{"formula": "Ba6Be7H26", "sg": "#13", "xc": "ML-DFT-r2SCAN", "shear modulus [GPa]": 21.6}